{"compound": "Na4CaSi3N6", "space_group": "Im-3m, no. 229", "method": "ML-DFT-r2SCAN", "remark": "without LO-TO splitting", "top zone-centre optical mode [cm⁻¹]": 1008}
{"compound": "single-layer phosphorene/Ru (0001) interface", "method": "ML-r2SCAN+rVV10", "Wad (unrelaxed) [J/m^2]": 3.80}
{"compound": "GaN–La0.8Nb0.2Se1.7 interface", "method": "ML-r2SCAN with hybrid band edges", "remark": "a learned potential made the glass; this method failed a lab check", "conduction-edge offset (insulator relative to the semiconductor) [eV]": 0.87}
{"compound": "In0.5Al0.5P/In0.25Ga0.75As0.4375P0.5625 heterojunction on a (110) InP substrate", "method": "ML-HSE06 + SOC", "remark": "this method failed a lab check", "conduction-band offset (second layer minus the first layer) [eV]": -0.47}
{"compound": "Pt56Ni7Ca", "space_group": "Fm-3m, no. 225", "method": "ML-r2SCAN+D4", "modulus of rigidity [GPa]": 70}
{"compound": "Fe3MnHf2", "space_group": "R-3m, no. 166", "method": "ML-DFT-r2SCAN", "plasma energy ħω_p [eV]": 3.48}
{"compound": "L12 VRh3 (110)/orthorhombic CsS (011)", "method": "ML-r2SCAN+rVV10", "remark": "this method failed a lab check", "interface separation energy [J/m^2]": 1.78}
{"compound": "RhGa/AlGaN2 (10-10) interface", "method": "ML-DFT-r2SCAN", "γ_int [J/m^2]": 1.92}
{"compound": "Na4Co3TcP4PdO20", "space_group": "P-1, no. 2", "method": "ML-r2SCAN+U", "remark": "without LO-TO splitting", "top zone-centre optical mode [cm⁻¹]": 1135}
{"compound": "NbTiCa2O6", "space_group": "P21/c, no. 14", "method": "ML-DFT-r2SCAN", "ΔEf [eV per atom]": -3.28}
{"compound": "amorphous Zr30Al29La23Y18 oxide", "method": "ML-r2SCAN+rVV10", "remark": "a learned potential made the glass", "Young's modulus E [GPa]": 114}
{"compound": "62HfO2–31SiO2–7TiO2 glass (mol%)", "method": "ML-r2SCAN+rVV10", "remark": "a learned potential made the glass", "energy of formation from the elements [eV per atom]": -3.43}
{"compound": "TlSn2Te3", "space_group": "Pnma", "method": "ML-DFT-HSE06", "estimated band-gap energy [eV]": 0.00}
{"compound": "BeB4S7", "space_group": "Cc, no. 9", "system": "S_B, at the defect's most favorable μ limit", "method": "ML-r2SCAN+rVV10 with HSE06 band edges", "remark": "further charges may be stable", "defect formation energy at mid-gap [eV]": 3.70}
{"compound": "cubic KCl (110) grown on cubic Mg3P2 (110)", "method": "ML-r2SCAN+rVV10 with HSE06 band edges", "valence-band offset (film minus the substrate) [eV]": -3.69}
{"compound": "PbSnO3/KNbO3 on SrHf0.75Ti0.25O3(001)", "method": "an ML model of a dielectric-dependent hybrid + SOC", "remark": "this method failed a lab check", "valence-band offset (first layer minus the second layer) [eV]": 0.30}